Formula, Symmetry, Method, Elastic shear modulus [GPa]
Tl2MoSe4, "C2, monoclinic", ML-r2SCAN meta-GGA, 6.1